Estimated by a model fitted to DFT

ML-estimated HSE06 gives N on C's site next to interstitial Be in 3C-SiC a binding energy (Fermi level at mid-gap) of -1.11 eV.